Estimated by a model fitted to DFT

[estimated HSE06] α-Al2O3, substitutional Sc on the Al site paired with the N_O substitutional defect at nearest-neighbour distance (remark: shallow levels aren't counted): ε(+3/+1) − E_V = 1.04 eV
[ML-HSE06] rutile SnO2, As_O-Cd_Sn complex: neutral binding energy = 3.52 eV
[ML-r2SCAN] rutile TiO2, Ti-site Fe with an adjacent Ti vacancy with charge -4: migration barrier = 1.76 eV
[estimated HSE06] 4H-SiC, B_C-Bi_Si pair (remark: shallow levels aren't counted): transition level above valence band (0/-2) = 3.07 eV
[ML-HSE06] monoclinic HfO2, nearest-neighbor pair of Y in place of one Hf atom and P at an O site: complex binding energy, P_O(+5) + Y_Hf(-1) → P_O–Y_Hf(+4) = 1.45 eV
[ML-estimated HSE06] α-quartz SiO2 (P3221), Si_O-Li_i complex: fixed-charge binding energy (q = +1) = 0.35 eV
[ML-estimated HSE06] wurtzite GaN, nearest-neighbour pair of substitutional F on the N site and the Ta-on-Ga substitution (remark: shallow levels aren't counted): energy of the +4/+2 transition above the valence band top = 1.36 eV
[surrogate HSE06] hafnon, HfSiO4, Ga_Si substitutional defect adjacent to a single Cl atom replacing O: fixed-charge binding energy for Cl_O(+1) + Ga_Si(0) → Cl_O–Ga_Si(+1) = 1.03 eV
[ML-predicted HSE06] fluorite CaF2, first-neighbour pair formed by the Zn_Ca substitutional defect and the H interstitial: stabilization energy of the pair in Zn_Ca(0) + H_i(-1) → Zn_Ca–H_i(-1) = 1.2 eV
[estimated r2SCAN] Si3N4 (P63/m), vacancy-mediated gallium diffusion, β-phase, on N's site, paired with a vacancy of N, charge +1: migration barrier = 4.32 eV
[ML-HSE06] Si (Fd-3m), H hopping via vacancies, diamond-cubic, on Si's site, paired with a vacancy of Si, charge 0: migration barrier = 1.72 eV
[surrogate HSE06] wurtzite ZnO, Fe replacing a Zn atom paired with a missing O atom (remark: shallow levels aren't counted): transition level above valence band (+3/+2) = 0.45 eV